compound, symmetry, functional, result
monoclinic MgSiGe3N6, No. 9, ML-r²SCAN, highest polar LO phonon frequency 1002 cm-1
orthorhombic In3Ga6CoNi2, No. 63, ML-r²SCAN, λ_dip (reflectance) 502 nm
LiCuSe2, P21/c, ML-DD-r2SCANH with spin-orbit coupling, excess of the smallest direct bandgap over the fundamental bandgap at the DD-r2SCANH level 0.204 eV
Sn5Ge4, R-3m, ML-r²SCAN, Poisson's ratio 0.240